Estimates for ideal, clean interfaces

Calculations on NbO(100) [Pm3̄m] on an YCuO₂(112̄2) [P6₃/mmc] substrate with ML-predicted r²SCAN+rVV10 (remark: this method failed a lab check: work of separation) yield a separation work of 2.3 J m-2.

Calculations on ZrGe(010) [Pnma] on a Ti₅Se₄(110) [I4/m] substrate with ML-predicted r²SCAN+rVV10 yield a separation work of 1.5 J m-2.

Calculations on Pt₂Ge₃(100) [Pnma] on a Bi₂O₂Te(103) [I4/mmm] substrate with ML-predicted r²SCAN+rVV10 (remark: this method failed a lab check: work of separation) yield a separation work of 1.4 J m-2.

With ML-predicted r²SCAN+rVV10, we obtain for TmIn₃(111) [Pm3̄m] on a ZnGeAs₂(101) [I4̄2d] substrate (remark: this method failed a lab check: work of separation) a separation work of 1.1 J m-2.

Calculations on LaZn(100) [Pm3̄m] on a ZrGe(110) [Pnma] substrate with ML-predicted r²SCAN+rVV10 yield a separation work of 2.4 J m-2.

With ML-predicted r²SCAN+rVV10, we obtain for P63mc GaN(11-20) on P63/mmc Al5C3N(0001) a separation work of 1.3 J m-2.

With ML-predicted r²SCAN+rVV10, we obtain for Cu(111) on CeO2(111) (fluorite structure) (remark: this method failed a lab check: a work of adhesion's change between two substrates) an ideal work of separation (W_sep) of 1.4 J m-2.

Calculations on RuAs₂(010) [Pnnm] on a SrSb₂O₆(112̄0) [P3̄1m] substrate with ML-predicted r²SCAN+rVV10 yield a separation work of 1.9 J m-2.

Calculations on Ca₃WO₆(101̄) [P2₁/c] on a Nd₂O₂Se(011̄1) [P3̄m1] substrate with ML-predicted r²SCAN+rVV10 yield a separation work of 1.4 J m-2.

With ML-predicted r²SCAN+rVV10, we obtain for F-43m AgI(110) on P213 RuSi(110) a separation work of 1.2 J m-2.

With ML-predicted r²SCAN+rVV10, we obtain for Mo₂B(001) [I4/mcm] on a ZnSe(110) [F4̄3m] substrate (remark: this method failed a lab check: work of separation) a separation work of 2.3 J m-2.

With ML-predicted r²SCAN+rVV10, we obtain for Mo₅Ge₃(101) [I4/mcm] on a BaMg₂Sb₂(0001) [P3̄m1] substrate (remark: this method failed a lab check: work of separation) a separation work of 1.5 J m-2.